ML-r²SCAN + SOC gives tetragonal RbYPo2 in I4/mcm a spin splitting of the valence band of 0.0 meV.
ML-r²SCAN + SOC predicts that monoclinic Na4PbHf2Te6 in C2 has a spin splitting of the valence band of 58.8 meV.
ML-r²SCAN + SOC gives monoclinic KPO3 in C2/c a spin splitting of the valence band of 0.0 meV.
ML-r²SCAN + SOC gives hexagonal Ca3InAs3 in P6_3/m a spin splitting of the valence band of 0.0 meV.
ML-r²SCAN + SOC predicts that CsLaTeS in R3m has a spin splitting of the valence band of 0.1 meV.
ML-r²SCAN + SOC gives Na3Al2Ag3S6 in P21/c a spin splitting of the valence band of 0.0 meV.
ML-r²SCAN + SOC gives rhombohedral ordered Cs0.625Na0.375Cl in R-3m a spin splitting of the valence band of 0.0 meV.
ML-r²SCAN + SOC gives monoclinic KPtP2 in C2/c a spin splitting of the valence band of 0.0 meV.
ML-r²SCAN + SOC gives Y2SnS4 in Fd-3m a spin splitting of the valence band of 0.0 meV.
ML-r²SCAN + SOC predicts that monoclinic Rb4Ti2BiBr8F9 in C2/m has a spin splitting of the valence band of 0.0 meV.
ML-r²SCAN + SOC gives LiBi3O2(PO4)2 in P1 a spin splitting of the valence band of 5.5 meV.
ML-r²SCAN + SOC predicts that cubic ordered In1.5Ga0.5O3 in Ia-3 has a spin splitting of the valence band of 0.0 meV.
ML-r²SCAN + SOC predicts that rhombohedral AgGeBr3 in R3c has a spin splitting of the valence band of 24.9 meV.
ML-r²SCAN + SOC predicts that monoclinic RbMgGaP2 in C2/m has a spin splitting of the valence band of 0.0 meV.
ML-r²SCAN + SOC predicts that LaAgOTe in P4/nmm has a spin splitting of the valence band of 0.0 meV.
ML-r²SCAN + SOC predicts that BaAu2GeTe2S2 in C2 has a spin splitting of the valence band of 47.5 meV.
ML-r²SCAN + SOC predicts that tetragonal Li2PbF4 in I-42d has a spin splitting of the valence band of 2.9 meV.
ML-r²SCAN + SOC predicts that tetragonal Na2(N3)Br in P4/mbm has a spin splitting of the valence band of 0.0 meV.
ML-r²SCAN + SOC gives monoclinic GaO2 in C2/c a spin splitting of the valence band of 0.0 meV.
ML-r²SCAN + SOC predicts that orthorhombic RbAg2I3 in Immm has a spin splitting of the valence band of 0.0 meV.
ML-r²SCAN + SOC predicts that rhombohedral HfTi3Pb4Se3O9 in R-3m has a spin splitting of the valence band of 0.0 meV.
ML-r²SCAN + SOC predicts that rhombohedral K2LiGa3F12 in R-3m has a spin splitting of the valence band of 0.0 meV.
ML-r²SCAN + SOC gives hexagonal K3Al2H9 in P6_3/mmc a spin splitting of the valence band of 0.0 meV.
ML-r²SCAN + SOC predicts that tetragonal Sr3Ga2F12 in P4/mbm has a spin splitting of the valence band of 0.0 meV.
ML-r²SCAN + SOC gives triclinic YCuW2O8 in P-1 a spin splitting of the valence band of 0.0 meV.
ML-r²SCAN + SOC predicts that orthorhombic K9B3Te2As8 in P2_12_12_1 has a spin splitting of the valence band of 4.1 meV.
ML-r²SCAN + SOC predicts that trigonal AcCuAsH in P3m1 has a spin splitting of the valence band of 0.3 meV.
ML-r²SCAN + SOC predicts that tetragonal PuOI in P4/nmm has a spin splitting of the valence band of 0.0 meV.
ML-r²SCAN + SOC predicts that hexagonal K3Ta3O6(YO3)2 in P-62m has a spin splitting of the valence band of 0.0 meV.
ML-r²SCAN + SOC gives orthorhombic Sn3TeO4I2 in Amm2 a spin splitting of the valence band of 11.8 meV.
ML-r²SCAN + SOC predicts that monoclinic Pt(PO3)2 in P2_1/c has a spin splitting of the valence band of 0.0 meV.
ML-r²SCAN + SOC gives rhombohedral TaHPo2 in R3m a spin splitting of the valence band of 90.7 meV.